# Properties predicted by machine learning for real and hypothetical materials (not calculations)

Calculations on AlGaAs$_2$(110) covered by Lu$_5$Si$_3$ with ML-r2SCAN meta-GGA yield a specific interfacial energy of -0.31 J/m². Calculations on Bi$_4$C$_3$PH$_{11}$F$_{12}$ (Cm) with ML-GW (G0W0@HSE06) yield a predicted band gap of 4.20 eV.